These calculated values have been blurred a little, so none is exact

- wurtzite AlN, vacancy on the Al site paired with a V_N vacancy: approximate HSE06 (remark: v_Al can rearrange into a lower defect) binding energy (positive if they attract) (v_Al(-2) + v_N(+1) → v_Al–v_N(-1)) 3.11 eV
- Hf0.5Zr0.5O2 in hafnia's polar orthorhombic form, with Hf and Zr in alternate (001) planes, nearest-neighbor pair of an Y atom occupying a Zr site and La at a Zr site: approximate HSE06 binding energy (positive if they attract) (La_Zr(-1) + Y_Zr(-1) → La_Zr–Y_Zr(-2)) 0.07 eV
- monoclinic HfO2, substitutional Sc on the Hf site immediately neighbouring one F atom in an interstitial position: approximate HSE06 (remark: Sc_Hf–F_i(0) can rearrange into a lower defect; the host may rearrange around Sc_Hf–F_i(0); Sc_Hf–F_i can rearrange into a lower defect; the host may rearrange around F_i(0); F_i can rearrange into a lower defect) energy released by the reaction Sc_Hf(0) + F_i(0) → Sc_Hf–F_i(0) 1.11 eV
- garnet Y3Al5O12, Cl(O) diffusing via V(O) with charge +1: approximate r2SCAN (remark: At the highest saddle the closed shell isn't the lowest electronic state) energy barrier for diffusion (excluding formation) (in all three dimensions) 3.8 eV
- silicon, Al on Si's site next to Al on Si's site: approximate HSE06 0/-1 thermodynamic level (from VBM) 0.63 eV
- rhombohedral LaAlO3 (R-3c), Mg on Al's site next to a vacancy of La: approximate HSE06 (remark: the host may rearrange around Mg_Al–v_La(+1); a lower state of Mg_Al–v_La(+1) may be missing) binding energy (attraction positive) for Mg_Al(0) + v_La(+1) → Mg_Al–v_La(+1) 1.6 eV
- beta-SiC, Al on Si's site next to interstitial H: approximate HSE06 (remark: Al_Si(0) may not be converged) binding energy in the neutral charge state 3.07 eV
- α-Ge, carbon atom occupying a germanium site paired with a H_i interstitial: approximate HSE06 (remark: at or just beyond a band edge in HSE06) E_C − ε(+1/0) 0.63 eV
- monoclinic Ga2O3, Ca_Ga-Zn_Ga pair: approximate HSE06 binding energy (positive if they attract) (Ca_Ga(0) + Zn_Ga(0) → Ca_Ga–Zn_Ga(0)) -0.09 eV
- In0.5Ga0.5As, with In and Ga in alternate (001) planes (the real alloy is mostly random), complex of a Si atom occupying a Ga site and a V_Ga vacancy: approximate HSE06 (remark: Si_Ga–v_Ga can rearrange into a lower defect; v_Ga can rearrange into a lower defect) binding energy for all-neutral constituents 1.13 eV
- hafnon (HfSiO4), fluorine atom occupying an oxygen site next to fluorine on the oxygen site: approximate HSE06 (remark: the host may rearrange around F_O–F_O(-2); some electrons of F_O–F_O(-4) may be the host's own) -2/-4 charge-state transition energy above the VBM 6.81 eV
- GeO2 (P42/mnm), interstitial Pt diffusion, rutile, charge +2: approximate r2SCAN migration barrier (along [0 0 1]) 1.78 eV
- monoclinic ZrO2, La on Zr's site next to N on O's site: approximate HSE06 (remark: the host may rearrange around La_Zr–N_O(+4)) energy gain upon La_Zr(-1) + N_O(+5) → La_Zr–N_O(+4) 1.27 eV
- SnO2 (P42/mnm), interstitially diffusing K carrying total charge +1, rutile: approximate r2SCAN migration enthalpy (along [0 0 1]) 0.56 eV
- GaAs (F-43m), Al migration by the interstitial mechanism, zinc-blende, charge +3: approximate r2SCAN diffusion barrier (in all three dimensions) 0.96 eV
- wurtzite ZnO, single Zn vacancy as a nearest neighbour of Ag occupying one Zn site: approximate HSE06 binding energy associated with Ag_Zn(0) + v_Zn(0) → Ag_Zn–v_Zn(0) 0.76 eV